Calculated results with some random noise added

4H-SiC [P63mc], P on Si's site next to vanadium (V, which isn't a vacancy) on Si's site | approximate HSE06 hybrid DFT | E_bind for P(Si)• + vanadium(Si)× → (P(Si)–vanadium(Si))• (positive means attraction): 0.36 eV
monoclinic HfO2, Si_Hf-Li_i complex | approximate HSE06 (remark: some electrons of Si_Hf(-2) may be the host's own) | fixed-charge binding energy for Si_Hf(-2) + Li_i(+1) → Si_Hf–Li_i(-1): 1.75 eV
β-Si3N4, 1NN complex of Hf at a site normally held by Si with the O_N substitutional defect | approximate HSE06 (remark: some electrons of Hf_Si(-2) may be the host's own; the host may rearrange around O_N(-1)) | pair binding energy (Hf_Si(-2) + O_N(-1) → Hf_Si–O_N(-3)): 2.23 eV
diamond cubic Si [Fd-3m], complex of substitutional B on the Si sublattice and substitutional Pt on the Si sublattice | approximate HSE06 | charge-neutral pair binding energy: 0.49 eV
bixbyite In2O3, 1NN complex of C on the O sublattice with substitutional Zr on the In site | approximate HSE06 (remark: the host may rearrange around C_O–Zr_In(+5); C_O–Zr_In(+5) may not be converged; the host may rearrange around C_O(+4)) | complex binding energy for total charge +5: -1.75 eV
cubic BAs, C on As's site next to C on As's site | approximate HSE06 | complex binding energy with E_F at the conduction band's bottom: -0.75 eV
wurtzite GaN, Zn in place of one Ga atom next to the Ga vacancy | approximate HSE06 (remark: Zn_Ga–v_Ga(+1) can rearrange into a lower defect; the host may rearrange around Zn_Ga–v_Ga(+1); Zn_Ga–v_Ga can rearrange into a lower defect) | binding energy of the pair in charge state +1: 1.39 eV
α-quartz GeO2, N_O-H_i pair | approximate HSE06 | binding energy associated with N_O(-1) + H_i(+1) → N_O–H_i(0): 2.67 eV
β-Ga2O3 [C2/m], substitutional Ti on the Ga site and the O interstitial side by side | approximate HSE06 | defect-pair binding energy for Ti_Ga(+1) + O_i(-2) → Ti_Ga–O_i(-1): 2.08 eV
cubic GaAs, C on As's site next to Si on Ga's site | approximate HSE06 | binding energy (positive if they attract) (Fermi level at the conduction band's bottom): 0.21 eV
Hf0.5Zr0.5O2 in hafnia's polar orthorhombic form, with Hf and Zr in alternate (001) planes, Ga_Hf-Sc_Hf pair | approximate HSE06 | binding energy (positive if they attract) (Ga_Hf(-1) + Sc_Hf(-1) → Ga_Hf–Sc_Hf(-2)): 0.16 eV
ZnTe [F-43m], V_Zn vacancy next to interstitial hydrogen | approximate HSE06 | fixed-charge binding energy for v_Zn(-2) + H_i(+1) → v_Zn–H_i(-1): 1.71 eV
rhombohedral perovskite LaAlO3, N on the O sublattice next to a single N atom replacing O | approximate HSE06 (remark: the host may rearrange around N_O(+2)) | binding energy (positive if they attract) (N_O(+2) + N_O(+2) → N_O–N_O(+4)): 2.96 eV
monoclinic ZrO2, fluorine in place of one oxygen atom paired with substitutional nitrogen on the oxygen sublattice | approximate HSE06 | neutral-state association energy: 3.73 eV